Q: What does ML-r2SCAN with HSE06 band edges give for a film of Zr2Ag on AlN(10-10) (remark: this method failed a lab check)?
A: The n-type Schottky barrier height is 2.4 eV.

Q: What does ML-r2SCAN with HSE06 band edges give for a film of MoN on Si(111) (remark: this method failed a lab check)?
A: The n-type Schottky barrier height is 0.4 eV.